These calculated values have been blurred a little, so none is exact

When the Sn_Hf-Sn_Hf complex in m-HfO2 is calculated with approximate HSE06, the binding energy of the complex formed via Sn_Hf(0) + Sn_Hf(+1) → Sn_Hf–Sn_Hf(+1) is 0.08 eV.
We ran approximate HSE06 on a single N atom replacing C with the As_Si substitutional defect as its nearest neighbour in 4H-SiC [P63mc] and found that its neutral complex dissociation energy is 2.35 eV.
When Si on Zr's site next to a vacancy of O in monoclinic ZrO2 is calculated with approximate HSE06, the transition level above valence band (+2/0) is 3.94 eV.
When the La_Zr-W_Hf complex in HfZrO4 [Pc] (an ordered alloy) is calculated with approximate HSE06, the -2/-3 charge-state transition energy above the VBM is 5.12 eV.
We ran approximate HSE06 on a complex of Hf at a site normally held by Al and substitutional Be on the Al site at nearest-neighbour separation in wurtzite AlN and found that its binding energy (positive if they attract) (Be_Al(-1) + Hf_Al(+1) → Be_Al–Hf_Al(0)) is 1.29 eV.
When Zr on Si's site next to a vacancy of Si in α-quartz SiO2 [P3221] is calculated with approximate HSE06 (remark: Zr_Si–v_Si can rearrange into a lower defect), the binding energy for Zr_Si(0) + v_Si(0) → Zr_Si–v_Si(0) is 2.26 eV.